# ML estimates for real and hypothetical materials (not simulated directly)

At the ML-r2SCAN level, Ag3Ge12Al (space group #123) shows an unscreened plasma frequency of 4.7 eV.
At the ML-r2SCAN level, ZrPdGaSi2 (space group I-4m2) shows an unscreened plasma frequency of 4.2 eV.